Estimates, from a fitted model

# ML-estimated formation energy [eV/atom]; ML-estimated Debye temperature Θ_D [K]; ML-estimated thermal conductivity [W/(m K)]; ML-estimated highest Raman-active frequency [cm⁻¹]
ZnSO3 = -1.54, 360, 2.3, 1100
La2Rh = -0.55, 150, 3.4, 150
Tb5P3 = -1.42, 280, 6.2, 290
NdCrSi2O7 = -3.16, 560, 3.3, 1100
Mg2Se11 = -0.41, 180, 1.1, 300
Y7Rh3 = -0.62, 190, 1.1, 180
Mn2VCl5O17 (P21/c) = -0.57, 250, 2.1, 1200
PrFe2 (Fd-3m, no. 227) = -0.02, 240, 9, 240